However they are worded, all statements below give machine-learned estimates of the named method's results, not calculations or measurements. Some random noise has been added.

When an interstitial Hf atom at the interface that Si3Ge(001) forms with amorphous Y2Zr2O7 (remark: an idealized interface; a learned potential made the glass) is treated with surrogate r2SCAN, the dopant segregation energy (positive if the dopant prefers the semiconductor interior to every interface site) is -3.2 eV.
The segregation energy (minimum dopant energy over interface sites minus its energy within the semiconductor) that surrogate r2SCAN assigns to the amorphous Ba0.8La0.2O1.1/Si(001) heterointerface hosting the Pt interstitial (remark: an idealized interface; a learned potential made the glass) is 0.08 eV.
For substitutional Zn at the junction of PtGa2 and Ge(111) (remark: an idealized interface), the segregation energy (dopant energy at the best interface site minus that inside the semiconductor) expected from surrogate r2SCAN is about -0.9 eV.
Question: For Y on Si(110) with the B-on-Si substitution at the interface (remark: an idealized interface), what is the segregation energy in surrogate r2SCAN? Answer: -1.1 eV.
For a single Zn atom replacing Si at the buried interface of amorphous Hf2La2O7-covered Si(001) (remark: an idealized interface; a learned potential made the glass), surrogate r2SCAN gives the interfacial segregation energy as -0.4 eV.
Note that the surrogate r2SCAN interfacial dopant segregation energy for a single As atom replacing Si at the interface of Si(001) with an overlayer of amorphous Ta0.7La0.3O2.2 (remark: an idealized interface; a learned potential made the glass) is -0.69 eV.
System: a single Mn interstitial placed at the Mo (bcc)-on-SiGe(001) interface (remark: an idealized interface); functional: surrogate r2SCAN; best-site segregation energy (interface minus semiconductor interior): about -2.3 eV.
Density functional theory with surrogate r2SCAN puts the dopant segregation energy (positive if the dopant prefers the semiconductor interior to every interface site) for Ti at an interstitial site at the interface that Si(111) forms with Os (remark: an idealized interface) at -2.0 eV.
At the surrogate r2SCAN level, the interfacial segregation energy for the Li interstitial at the junction of Er5Si3 (Mn5Si3 type) and Ge(001) (remark: an idealized interface) is about -1.68 eV.
For the Zn_i defect where TiAl2 meets Si(111) (remark: an idealized interface), surrogate r2SCAN gives the minimum segregation energy (interface minus semiconductor interior, at the most favourable site) as -1.7 eV.
For Ga substituting for Si at the boundary between Si(110) and a film of PtGe2 (remark: an idealized interface), the energy of segregation (dopant at the optimal interface site minus dopant in the semiconductor) expected from surrogate r2SCAN is about -0.89 eV.
With the surrogate r2SCAN functional, the energy of segregation (dopant at the optimal interface site minus dopant in the semiconductor) for an extra C atom between lattice sites at the interface that Ge(001) forms with Hf2Si (CuAl2 type) (remark: an idealized interface) works out to -4.8 eV.
Note that the surrogate r2SCAN interface segregation energy for the TaNi2/Si(111) heterointerface hosting substitutional Sn on the Si site (remark: an idealized interface) is -0.2 eV.
The segregation energy per dopant atom for an extra Sc atom between lattice sites placed at the NbB-on-Si(111) interface (remark: an idealized interface), according to surrogate r2SCAN, is -2.0 eV.
Our surrogate r2SCAN estimate of the dopant segregation energy for a single Cr interstitial at the interface that Si(001) forms with amorphous Sc0.6La0.4O1.5 (remark: an idealized interface; a learned potential made the glass) is 0.3 eV.
Density functional theory with surrogate r2SCAN puts the interfacial segregation energy (energy at the preferred interface site, taking the semiconductor interior as zero) for the Pt2Si/SiGe(110) heterointerface hosting a single Fe interstitial (remark: an idealized interface) at about -2.50 eV.
Note that the surrogate r2SCAN best-site segregation energy (interface minus semiconductor interior) for the VN (rock salt)/Si(110) interface with an interstitial S atom (remark: an idealized interface) is -2.5 eV.
For the segregation energy per atom (most stable interface position minus a position inside the semiconductor) for the Cu (fcc)/Si(001) heterointerface hosting Co at an interstitial site (remark: an idealized interface), the surrogate r2SCAN value is -1.74 eV.
